Machine-learning estimates, not calculations

- Pm-3m BaNbO3(111) on Pm-3m PrB6(111): estimated r2SCAN+rVV10 ideal work of separation 2.81 J m-2
- cubic ThN(100) covered by cubic Mo3Ge(100): estimated r2SCAN+rVV10 ideal work of separation 3.07 J m-2
- trigonal MgO2H2(0001) covered by hexagonal MoP(10-10): estimated r2SCAN+rVV10 (remark: this method failed a lab check: work of separation) ideal work of separation 0.43 J m-2
- trigonal La2O3(0001) covered by tetragonal Sr4P2O(001): estimated r2SCAN+rVV10 ideal work of separation 0.82 J m-2
- Cmcm ScSi(111) on P63/mmc Er(10-10): estimated r2SCAN+rVV10 ideal work of separation 2.38 J m-2
- L12 ThRh3(110) covered by orthorhombic PdSi(011): estimated r2SCAN+rVV10 ideal work of separation 4.3 J m-2
- rhombohedral KNdTe2(10-14) covered by tetragonal CoPt(101): estimated r2SCAN+rVV10 (remark: this method failed a lab check: work of separation) ideal work of separation 1.45 J m-2
- body-centered cubic V(111) covered by hexagonal HfB2(11-20): estimated r2SCAN+rVV10 ideal work of separation 5.57 J m-2
- orthorhombic PdGe(011) covered by hexagonal MoN(10-10): estimated r2SCAN+rVV10 ideal work of separation 1.97 J m-2
- tetragonal FeNi(001) covered by tetragonal MnIr(110): estimated r2SCAN+rVV10 ideal work of separation 4.66 J m-2
- hexagonal ScB2(10-11) covered by hexagonal Ta5N6(0001): estimated r2SCAN+rVV10 ideal work of separation 3.03 J m-2
- cubic ScB12(100) covered by tetragonal TiGa3(001): estimated r2SCAN+rVV10 ideal work of separation 3.78 J m-2
- tetragonal MnF2(100) covered by cubic BaSnO3(110): estimated r2SCAN+rVV10 ideal work of separation 1.51 J m-2
- tetragonal Ti5Se4(110) covered by tetragonal Mo3B2(100): estimated r2SCAN+rVV10 ideal work of separation 2.38 J m-2
- body-centered cubic Li(100) covered by hexagonal MgB2(0001): estimated r2SCAN+rVV10 ideal work of separation 3.86 J m-2
- P63/mmc La(0001) on F-43m HoNiSb(110): estimated r2SCAN+rVV10 (remark: this method failed a lab check: work of separation) ideal work of separation 2.17 J m-2
- Ca(001) on YAlO3(100) (orthorhombic perovskite structure): estimated r2SCAN+rVV10 (remark: this method failed a lab check: a work of adhesion's change between two substrates) ideal work of separation 1.22 J m-2
- Im-3m Ta(110) on P63/mmc LaSeF(0001): estimated r2SCAN+rVV10 (remark: this method failed a lab check: work of separation) ideal work of separation 1.05 J m-2
- face-centered cubic Ac(110) covered by orthorhombic NiSi(001): estimated r2SCAN+rVV10 ideal work of separation 2.64 J m-2
- Im-3m K(110) on Fm-3m HfO2(111): estimated r2SCAN+rVV10 (remark: this method failed a lab check: work of separation) ideal work of separation 0.65 J m-2
- Fm-3m YB12(111) on P-31c Ti3O(0001): estimated r2SCAN+rVV10 ideal work of separation 8.75 J m-2
- tetragonal Mo2N(101) covered by trigonal NiTe2(0001): estimated r2SCAN+rVV10 ideal work of separation 2.52 J m-2
- trigonal Ti2O(10-10) covered by orthorhombic ZrSi(010): estimated r2SCAN+rVV10 ideal work of separation 3.87 J m-2
- cubic Co2MnGa(110) covered by rock-salt NbN(100): estimated r2SCAN+rVV10 ideal work of separation 2.78 J m-2